Approximate values from a learned model for real and hypothetical materials

| compound | symmetry | functional | estimated least direct gap [eV] |
|---|---|---|---|
| Sr3AsBrCl2 | P4/mmm, #123 | ML-HSE06 hybrid DFT | 2.2 |
| Ba2PaP3 | C2/m, #12 | ML-HSE06 hybrid DFT | 1.3 |
| Na2C3O2 | C2/c, #15 | ML-HSE06 hybrid DFT | 5.1 |
| Zn2Ga2Se5 | P-3m1, #164 | ML-r²SCAN+rVV10 | 0.4 |